# Machine-learning estimates for possibly hypothetical materials (not first-principles results)

Formula & Space group & Case & Functional & Remark & Result \\
\hline
amorphous Co62W20Y18 oxide & - & - & ML-r2SCAN+rVV10 & a learned potential made the glass & ρ 5.87 g/cc \\
W & P4_132 & dilute Ta solute & ML-r²SCAN & - & heat of solution with respect to the pure elemental solute -0.25 eV \\
V2O3(SeO4)2 & C2/c & Ni on V's site & ML-r2SCAN with HSE06 band edges & further charges may be stable & (+/0) donor level above the valence band 1.58 eV \\
KNdS2 (potassium neodymium sulfide) & R-3m & (10-11)-oriented surface, from the bulk band edges & ML-r2SCAN+rVV10 & 4f levels left out & ionization potential (IP) 4.88 eV \\
P63mc ZnS(0001)A [4H polytype] on Fm-3m SrSe(100), fit 2 & - & - & ML-r2SCAN+rVV10 & this method failed a lab check & work of separation 0.62 J/m² \\
Cu4Ti3Ge3O16 & C2/m & - & ML-HSE06 & - & predicted band gap 3.52 eV \\
LaYRu4Si4 (lanthanum yttrium ruthenium silicide) & P4/mmm & neutral missing lanthanum atom (v(La)), La-rich & ML-r²SCAN & - & formation enthalpy 5.06 eV \\
NiPdF6 & R-3 & (11-20) surface, from the bulk band edges & ML-HSE06 & - & ionization potential (IP) 10.92 eV \\
Si(111) contacted by VP & - & - & ML-r2SCAN with HSE06 band edges & this method failed a lab check & Ec − EF at the interface 0.52 eV \\
Pt(001)/LiYF4(112) & - & - & ML-r2SCAN+rVV10 with HSE06 band edges & - & Ec − EF at the interface 5.13 eV \\
ZnCd2Se3 & Cc & - & ML-r2SCAN+rVV10 & without LO-TO splitting & highest Γ-point phonon frequency 215 cm-1 \\
Fr3MnIn3O8 (francium manganese indium oxide) & C2 & - & ML-HSE06 & - & predicted band gap 3.02 eV \\
MgIn2S4(100)/SrO(100) interface & - & - & ML-r2SCAN+rVV10 with HSE06 band edges & - & ΔEv (MgIn2S4 relative to SrO) -0.80 eV \\
BiCs3SbPO8 & P-3m1 & - & ML-r²SCAN & - & static dielectric constant ε0 16.6 \\
ZnAl4As4Se & R3m & Pt on Se's site, in the growth that favours it most & ML-r2SCAN with HSE06 band edges & further charges may be stable & defect formation energy E^f for a mid-gap Fermi level 1.91 eV \\
intermetallic GaPd6In6 & Immm & - & ML-r²SCAN & - & formation enthalpy -0.49 eV per atom \\